Estimates, from a fitted model

Columns: ML-estimated volume per atom [Å³]; ML-estimated total thermal conductivity [W/mK]
Sr4HfN4 (P-1) = 19.54 2.20
HoMoAs3 = 19.16 4.96
AsCuSe3Tl = 25.0 0.61
V3NiPt9Rh13 = 13.99 38.7
Sr0.73Ca0.27MnO3 = 11.23 2.24
Y2Sn4.75As0.25Rh3 = 20.6 5.9
Sr2MgCrO6 = 11.94 3.94
BaHo2CoTe5 (Pnma) = 30.5 0.73
SrZr4Cd3TeO15 = 12.69 1.60